## Y6Sc2Mg (P4_2/mnm, #136)
ML-PBEsol results
phonon-limited resistivity at 300 K: 176 μΩ cm

## glassy 52.7Al2O3–26SiO2–21.4TiO2 (mol%)
ML-r2SCAN+rVV10 results
remark: a learned potential made the glass
density: 3.13 g/cm³